## ZnPdF6 [R-3], interstitial Ni
ML-r²SCAN with HSE06 band edges results
remark: further charges may be stable
(+/0) donor level above the valence band: 2.6 eV

## monoclinic C10H13ClO2 [P21, no. 4], substitutional nitrogen impurity at the carbon site
ML-HSE06 results
remark: further charges may be stable
(+/0) donor level above the valence band: 1.2 eV

## trigonal Ni2P2O7 (nickel pyrophosphate) [P-31m, no. 162], nickel antisite on the phosphorus site
ML-r²SCAN with HSE06 band edges results
remark: further charges may be stable
(+/0) donor level above the valence band: 1.0 eV

## monoclinic TiSi5O12 [C2, no. 5], oxygen vacancy
ML-DD-RSH-CAM results
remark: further charges may be stable
(+/0) donor level above the valence band: 5.3 eV

## triclinic Al3YAs4 [P-1, no. 2], arsenic vacancy
ML-r²SCAN with HSE06 band edges results
remark: further charges may be stable
(+/0) donor level above the valence band: 0.9 eV

## triclinic YSbSi2As8Te6 [P-1, no. 2], tellurium antisite on the yttrium site
ML-HSE06 results
remark: further charges may be stable
(+/0) donor level above the valence band: 0.6 eV

## CaSnO3 [R-3], La on Ca's site
ML-r²SCAN with HSE06 band edges results
remark: further charges may be stable
(+/0) donor level above the valence band: 4.7 eV

## orthorhombic ZnMg2Se2S [Cmc21, no. 36], substitutional fluorine impurity at the selenium site
ML-DD-RSH-CAM results
remark: further charges may be stable
(+/0) donor level above the valence band: 3.5 eV

## In3AsP2 [Cc], S on P's site
ML-r²SCAN+rVV10 with HSE06 band edges results
remark: further charges may be stable
(+/0) donor level above the valence band: 1.1 eV

## monoclinic Na3BSb2 [C2/c, no. 15], interstitial antimony
ML-HSE06 results
remark: further charges may be stable
(+/0) donor level above the valence band: 0.3 eV

## orthorhombic GaCd2AgS4 [Pmn21, no. 31], substitutional indium impurity at the cadmium site
ML-r²SCAN with HSE06 band edges results
remark: further charges may be stable
(+/0) donor level above the valence band: 2.2 eV

## orthorhombic inverse perovskite Ca3SiO [Pnma, no. 62], substitutional boron impurity at the silicon site
ML-HSE06 results
remark: further charges may be stable
(+/0) donor level above the valence band: 0.0 eV

## BaGa2O4 [P21/m], Mn on Ga's site
ML-r²SCAN with HSE06 band edges results
remark: further charges may be stable
(+/0) donor level above the valence band: 2.5 eV

## hexagonal GaP (gallium phosphide) [P63mc, no. 186], interstitial phosphorus
ML-r2SCAN results
remark: further charges may be stable
(+/0) donor level above the valence band: 0.7 eV

## Ca2NbN3 [Cmc21], Ca vacancy
ML-HSE06 results
remark: further charges may be stable
(+/0) donor level above the valence band: 0.8 eV

## tetragonal Cd4MgS5 [I-4, no. 82], substitutional lithium impurity at the magnesium site
ML-r²SCAN+rVV10 with HSE06 band edges results
remark: further charges may be stable
(+/0) donor level above the valence band: 0.3 eV

## monoclinic ZnGeAsP [Cc, no. 9], arsenic vacancy
ML-r²SCAN with HSE06 band edges results
remark: further charges may be stable
(+/0) donor level above the valence band: 0.3 eV

## Ta3Ir4Al2Sb3 [Fmm2], Mn on Al's site
ML-r²SCAN with HSE06 band edges results
remark: further charges may be stable
(+/0) donor level above the valence band: 0.3 eV

## cubic AmSr6O8 [Fm-3m, no. 225], oxygen antisite on the strontium site
ML-DD-RSH-CAM results
remark: further charges may be stable
(+/0) donor level above the valence band: 1.6 eV

## monoclinic MgV2O6 (magnesium metavanadate) [C2/m, no. 12], substitutional chlorine impurity at the oxygen site
ML-r²SCAN with HSE06 band edges results
remark: further charges may be stable
(+/0) donor level above the valence band: 2.5 eV

## orthorhombic CuBSe2 [Pna21, no. 33], substitutional chromium impurity at the copper site
ML-HSE06 results
remark: further charges may be stable
(+/0) donor level above the valence band: 0.6 eV

## FeGa3 [P42/mnm], Ge on Ga's site
ML-r²SCAN with HSE06 band edges results
remark: further charges may be stable
(+/0) donor level above the valence band: 0.8 eV

## rhombohedral AgGaO2 (silver gallium oxide) [R-3m, no. 166], interstitial hydrogen atom
ML-DD-RSH-CAM results
remark: further charges may be stable
(+/0) donor level above the valence band: 2.6 eV

## rhombohedral Te4O9 [R-3, no. 148], substitutional sulfur impurity at the oxygen site
ML-r²SCAN+rVV10 with HSE06 band edges results
remark: further charges may be stable
(+/0) donor level above the valence band: 1.4 eV